Surrogate-model predictions

## Na$_{3}$P(10$\bar{1}$0) (P6$_{3}$/mmc) on Na$_{2}$O(111) (Fm$\bar{3}$m)
ML-r²SCAN+rVV10 results
work of separation W$_{sep}$: 0.36 J/m2

## Ga$_{2}$O$_{3}$(0001) (R$\bar{3}$c) on Sm$_{2}$O$_{2}$S(0001) (P$\bar{3}$m1)
ML-r²SCAN+rVV10 results
work of separation W$_{sep}$: 1.34 J/m2